All results below come from a machine-learned surrogate that estimates what the named method would give; none is a calculation or measurement. Some random noise has been added.

With ML-HSE06, the pairing energy (neutral defects, positive means attraction) for the Sr–Ag complex (Sr_Si–Ag_i) in sinoite (Si2N2O) is 5.95 eV.
The interface segregation energy (referenced to the dopant inside the semiconductor, negative if the best interface site attracts it) for the Co interstitial at an interface site in the Hf5Si3/Ge(100) stack (remark: an idealized interface), according to ML-r2SCAN, is about -2.1 eV.
[ML-r2SCAN] The interfacial segregation energy for interstitial Li at an interface site in the a-HfO2/Si3Ge(001) stack (remark: an idealized interface; a learned potential made the glass) is -1.7 eV.
The ML-r2SCAN result for the separation energy per unit area (after relaxation, impurity kept on the side that minimizes the energy) of the interface between Al(001) and TiO2(110) (rutile type) containing H at a dose of 1.1e15 cm^-2 (remark: not checked against measurements) is 1.2 J m⁻².
The relaxed adhesion energy (work per area to split the interface, minimized over which surface keeps the impurity) for the Cr(110)/C-terminated tungsten carbide-structured WC(0001) junction incorporating Mn at a dose of 9.6e14 cm^-2 (remark: not checked against measurements), according to ML-r2SCAN, is about 4.26 J m⁻².
Using ML-HSE06, we find that the interstitial binding energy (relative to the existing neutral cluster and a distant neutral interstitial, positive if bound) for interstitial Al attached to a dopant-vacancy complex of composition AsV in α-Ge is about 5.46 eV.
ML-HSE06 | a zirconium-on-titanium substitution paired with a vacancy on the strontium sublattice in tetragonal SrTiO3 (I4/mcm) | Eb (positive means attraction) for neutral pair from neutral constituents | about 0.00 eV
This section concerns a substitutional vanadium dopant neighboring ruthenium at an interstitial site in diamond-cubic Ge (Fd-3m, No. 227), whose binding energy of the complex for neutral defects (positive means attraction) in ML-HSE06 is about 1.5 eV.
Question: For TiN(001) on SiO2(001) (α-cristobalite type) with C at 6.3 atoms per nm² between them (remark: not checked against measurements), what is the work of separation in ML-r2SCAN? Answer: 0.3 J m⁻².
ML-HSE06 puts the complex binding energy (> 0 is attractive) for neutral defects for a pair made of an As-on-Ge substitution and a Co-on-Si substitution in zinc-blende SiGe (alloy in an ordered configuration) at about 1.95 eV.
Question: For the Nb_i defect at the a-Ta0.7Ga0.3O2.2/Si(100) interface (remark: an idealized interface; a learned potential made the glass), what is the interfacial dopant segregation energy in ML-r2SCAN? Answer: -0.2 eV.
For the N–Li complex (N_i–Li_i) in zinc-blende Si0.5Ge0.5 (ordered mixed crystal), the binding energy Eb (isolated defects minus complex) for neutral defects at the ML-HSE06 level of theory is 1.8 eV.
Going by ML-HSE06, the pair binding energy (neutral defects, isolated defects minus complex) for a scandium–silver defect pair (Sc_i–Ag_i) in c-BN should be 2.2 eV.
If you need the E_b (neutral defects, positive means attraction) for a copper-vacancy complex in Ge, ML-HSE06 gives about 0.88 eV.
Using ML-r2SCAN, we find that the interface segregation energy (referenced to the dopant inside the semiconductor, negative if the best interface site attracts it) for a single Ti interstitial sitting between the Li (bcc) film and the Si(100) surface (remark: an idealized interface) is about -0.23 eV.
The predicted binding energy (positive if they attract) (between neutral defects) for a pair made of interstitial O and interstitial Zr in silicon-I, using ML-HSE06, is 0.62 eV.
Within ML-HSE06, the binding energy (positive if they attract) (between neutral defects) for a complex of a Ta interstitial defect and Si-site C (Ta_i–C_Si) in zinc-blende SiGe (an ordered alloy) comes to 0.42 eV.
The ML-HSE06 data give the sequential binding energy (energy with which the preformed neutral cluster holds one further neutral interstitial) for an interstitial S atom added to a dopant-vacancy complex of composition P2V in diamond-cubic Ge as 2.4 eV.
